A fitted model's guesses for materials that may not exist (not calculations).

[ML-DFT (r2SCAN)] CoSb2AsSe3 (#58): predicted band gap = 0.1 eV
[ML-r2SCAN+rVV10] Zr–Na–Zn metallic glass (69 at.% Zr, 18 at.% Na and 13 at.% Zn) (remark: a learned potential made the glass): Young's modulus = 50 GPa
[ML-r2SCAN with HSE06 band edges] InAlAs2(110) with a Cu3Se2 overlayer (remark: this method failed a lab check): electron barrier = 0.7 eV
[ML-r2SCAN+rVV10] CaSnF6 (#148): bulk modulus = 17 GPa